Rh (110)/ML PtTe2; ML-r2SCAN+rVV10 with HSE06 band edges (remark: this method failed a lab check); electron Schottky barrier: 1.0 eV
Ti3C2Cl2/ML BiOCl; ML-r2SCAN+rVV10 with HSE06 band edges (remark: this method failed a lab check); electron Schottky barrier: 0.0 eV
MoSi2 (110)/ML ZrNCl; ML-r2SCAN+rVV10 with HSE06 band edges (remark: this method failed a lab check); electron Schottky barrier: 0.1 eV
HfTe2/ML SnO; ML-r2SCAN+rVV10 with HSE06 band edges (remark: this method failed a lab check); electron Schottky barrier: 2.6 eV
monolayer SnS on Al(111); ML-r2SCAN+rVV10 with HSE06 band edges (remark: this method failed a lab check); electron Schottky barrier: 0.8 eV
CoSi2 (110)/ML SnSe2; ML-r2SCAN+rVV10 with HSE06 band edges (remark: this method failed a lab check); electron Schottky barrier: 0.3 eV
Pd (100)/ML GaSe; ML-r2SCAN+rVV10 with HSE06 band edges (remark: this method failed a lab check); electron Schottky barrier: 1.2 eV
monolayer BiOBr on RhTe2; ML-r2SCAN+rVV10 with HSE06 band edges (remark: this method failed a lab check); electron Schottky barrier: 0.2 eV
ZrSiTe/ML GaS; ML-r2SCAN+rVV10 with HSE06 band edges (remark: this method failed a lab check); electron Schottky barrier: 1.3 eV
ZrTe2/ML ZrNCl; ML-r2SCAN+rVV10 with HSE06 band edges (remark: this method failed a lab check); electron Schottky barrier: 0.4 eV
RhTe2/ML MoSe2; ML-r2SCAN+rVV10 with HSE06 band edges (remark: this method failed a lab check); electron Schottky barrier: 1.0 eV
Mo (100)/ML SnO; ML-r2SCAN+rVV10 with HSE06 band edges (remark: this method failed a lab check); electron Schottky barrier: 2.0 eV
PdBi2/ML WSSe (S side down); ML-r2SCAN+rVV10 with HSE06 band edges (remark: this method failed a lab check); electron Schottky barrier: 0.3 eV
Cu (110)/ML WSSe (S side down); ML-r2SCAN+rVV10 with HSE06 band edges (remark: this method failed a lab check); electron Schottky barrier: 0.4 eV
monolayer phosphorene on Pt3Sn(111); ML-r2SCAN+rVV10 with HSE06 band edges (remark: this method failed a lab check); electron Schottky barrier: 0.4 eV
TaSe2/ML BiOBr; ML-r2SCAN+rVV10 with HSE06 band edges (remark: this method failed a lab check); electron Schottky barrier: 0.7 eV
In (001)/ML PdSe2; ML-r2SCAN+rVV10 with HSE06 band edges (remark: this method failed a lab check); electron Schottky barrier: 0.7 eV
Ga (010)/ML arsenene; ML-r2SCAN+rVV10 with HSE06 band edges (remark: this method failed a lab check); electron Schottky barrier: 0.7 eV
Ag (111)/ML MoTe2; ML-r2SCAN+rVV10 with HSE06 band edges (remark: this method failed a lab check); electron Schottky barrier: 0.4 eV
Ru (10-11)/ML phosphorene; ML-r2SCAN+rVV10 with HSE06 band edges (remark: this method failed a lab check); electron Schottky barrier: 0.6 eV
Cd (10-10)/ML MoSe2; ML-r2SCAN+rVV10 with HSE06 band edges (remark: this method failed a lab check); electron Schottky barrier: 0.5 eV
Cu (110)/ML TiS3; ML-r2SCAN+rVV10 with HSE06 band edges (remark: this method failed a lab check); electron Schottky barrier: 0.2 eV
Au (111)/ML WSe2; ML-r2SCAN+rVV10 with HSE06 band edges (remark: this method failed a lab check); electron Schottky barrier: 0.9 eV
Rh (111)/ML SnSe2; ML-r2SCAN+rVV10 with HSE06 band edges (remark: this method failed a lab check); electron Schottky barrier: 0.1 eV
Re (10-10)/ML PdSe2; ML-r2SCAN+rVV10 with HSE06 band edges (remark: this method failed a lab check); electron Schottky barrier: 1.3 eV
Ca2N/ML WSSe (S side down); ML-r2SCAN+rVV10 with HSE06 band edges (remark: this method failed a lab check); electron Schottky barrier: 0.5 eV
monolayer ZrS3 on Pt3Sn(111); ML-r2SCAN+rVV10 with HSE06 band edges (remark: this method failed a lab check); electron Schottky barrier: 0.2 eV
Cu3Au (111)/ML GaSe; ML-r2SCAN+rVV10 with HSE06 band edges (remark: this method failed a lab check); electron Schottky barrier: 0.8 eV
NbC (100)/ML TiS3; ML-r2SCAN+rVV10 with HSE06 band edges (remark: this method failed a lab check); electron Schottky barrier: 0.1 eV
Td-MoTe2/ML phosphorene; ML-r2SCAN+rVV10 with HSE06 band edges (remark: this method failed a lab check); electron Schottky barrier: 0.9 eV
monolayer phosphorene on Cu3Au(111); ML-r2SCAN+rVV10 with HSE06 band edges (remark: this method failed a lab check); electron Schottky barrier: 0.5 eV
monolayer MoSe2 on Fe(100); ML-r2SCAN+rVV10 with HSE06 band edges (remark: this method failed a lab check); electron Schottky barrier: 0.5 eV